In place of calculations or measurements, all entries below give a machine-learned model's estimate of what the named method would yield. Some random noise has been added.

We report the ML-predicted r2SCAN+rVV10 relaxed film-substrate work of separation for Cd(0001) on B-ended ScB2(11-21) (aluminium diboride structure) with a sheet density of 3.6e14 Mg atoms per cm² between them (remark: this method has passed no lab check, and failed one on pairs that react) as 1.17 J/m2.
ML-predicted HSE06 puts the pair binding strength (energy by which the neutral pair lies below its separate neutral constituents) for a single Pt atom replacing Sn and one W atom in an interstitial position on neighbouring sites in SnO (P4/nmm) at 3.68 eV.
If you need the binding energy (neutral pair relative to its separate neutral parts, positive if bound) for the first-neighbour pair formed by O substituting for Ge and the Zr_Ge substitutional defect in SiGe (F-43m), ML-predicted HSE06 gives 1.5 eV.
Using ML-predicted r2SCAN, we find that the relaxed work of separation (impurity left on the energetically preferred surface) for NbB(111) (CrB structure) coated with Nb(110), with 0.19 ML of Zr at the boundary (remark: not checked against measurements) is 3.1 J/m2.
For a system consisting of a defect pair in MoS2 (P63/mmc) with a single Mg atom replacing Mo next to the Sn-on-Mo substitution, the ML-predicted HSE06 pairing energy (isolated neutral defects minus neutral pair, positive if bound) is 0.6 eV.
This section concerns Ag on the Si sublattice immediately neighbouring interstitial Cr in SiGe, whose pairing energy (isolated neutral defects minus neutral pair, positive if bound) in ML-predicted HSE06 is about 1.7 eV.
The ML-predicted HSE06 number for the binding energy (neutral pair relative to its separate neutral parts, positive if bound) of interstitial Sc directly beside the Ga_Zn substitutional defect in ZnO is about 0.0 eV.
The predicted segregation energy (energy change on moving the dopant from inside the semiconductor to its most stable interface site) for C on a host lattice site at the interface of HfGa2 (relaxed from COD 1522868) on Ge(001) (remark: an idealized interface), using ML-predicted r2SCAN, is about -1.2 eV.
When a layer of Pt(001) on a substrate of α-cristobalite-type SiO2(101) with 8.2 C atoms per square nanometre sandwiched between them (remark: this method failed a lab check: a work of adhesion's change between two substrates) is treated with ML-predicted r2SCAN+rVV10, the separation energy per unit area (after relaxation, impurity kept on the side that minimizes the energy) is 0.5 J/m2.
Note on Y3Ge5 (AlB2 type with ordered vacancies) on Si(111) with a single Zr interstitial at the interface (remark: an idealized interface): segregation energy (dopant energy at the best interface site minus that inside the semiconductor) with ML-predicted r2SCAN is about -0.3 eV.
The short answer is that the ML-predicted r2SCAN interfacial work of separation (both surfaces relaxed, impurity retained by the one that binds it more strongly) for Ni(111) on Si3N4(0001) (α-silicon nitride structure) with O at a coverage of 0.11 ML where the two meet (remark: not checked against measurements) is about 2.1 J/m2.
According to ML-predicted r2SCAN, the segregation energy for an interface between amorphous Mg0.8Al0.2O1.1 and Si(001) containing Zn on the Si sublattice (remark: an idealized interface; a learned potential made the glass) equals -0.6 eV.
